Surrogate-model predictions

Compound & Functional & Remark & Result \\
\hline
hexagonal Cr₂AlC (101̄0)/chalcopyrite MgGeAs₂ (110) interface & ML-estimated r2SCAN+rVV10 & this method failed a lab check: work of separation & work of separation (WoS) 1.23 J/m^2 \\
orthorhombic VB (010)/trigonal BaSb₂O₆ (112̄0) interface & ML-estimated r2SCAN+rVV10 & this method failed a lab check: work of separation & work of separation (WoS) 3.74 J/m^2 \\
t-HfO₂ (100)/cubic ScNiBi (110) interface & ML-estimated r2SCAN+rVV10 & - & work of separation (WoS) 1.79 J/m^2 \\
tetragonal MoO₂ (101)/trigonal Sc₂C (0001) interface & ML-estimated r2SCAN+rVV10 & - & work of separation (WoS) 3.92 J/m^2 \\
hexagonal AuSn (101̄1)/tetragonal Mo₃B₂ (100) interface & ML-estimated r2SCAN+rVV10 & - & work of separation (WoS) 3.04 J/m^2 \\
I4/mmm ZrH2(112) on Fm-3m Au(110) & ML-estimated r2SCAN+rVV10 & - & work of separation (WoS) 2.59 J/m^2 \\
tetragonal CoGa₃ (111)/cubic SnTe (111) interface & ML-estimated r2SCAN+rVV10 & this method failed a lab check: work of separation & work of separation (WoS) 1.12 J/m^2 \\
tetragonal Bi₂O₂Te (101)/rhombohedral CdCl₂ (0001) interface & ML-estimated r2SCAN+rVV10 & - & work of separation (WoS) 0.28 J/m^2 \\
R-3m KSmS2(10-14) on P4mm PbTiO3(210) & ML-estimated r2SCAN+rVV10 & - & work of separation (WoS) 1.28 J/m^2 \\
Fm-3m Ni(110) on I4/m Ti5Te4(100) & ML-estimated r2SCAN+rVV10 & - & work of separation (WoS) 2 J/m^2 \\
I-42d CuAlSe2(101) on R-3m SrCN2(11-20) & ML-estimated r2SCAN+rVV10 & - & work of separation (WoS) 1.48 J/m^2 \\
CuAu (101) coating on Y₂SiO₅ (001) & ML-estimated r2SCAN+rVV10 & this method failed a lab check: a work of adhesion's change between two substrates & interfacial cleavage energy 0.88 J/m^2 \\
rhombohedral KDyS₂ (101̄4)/orthorhombic Sr₂Nb₂O₇ (010) interface & ML-estimated r2SCAN+rVV10 & - & work of separation (WoS) 0.82 J/m^2 \\
cubic ZrN (100)/wurtzite-stannite Cu₂HgSiSe₄ (010) interface & ML-estimated r2SCAN+rVV10 & this method failed a lab check: work of separation & work of separation (WoS) 1.15 J/m^2 \\
W (110) coating on N-terminated Ti₃AlN (111) & ML-estimated r2SCAN+rVV10 & this method has passed no lab check, and failed one on pairs that react & interfacial cleavage energy 4.79 J/m^2 \\
P6/mmm MgB2(10-10) on I4/mmm NbGa3(101) & ML-estimated r2SCAN+rVV10 & - & work of separation (WoS) 3.42 J/m^2 \\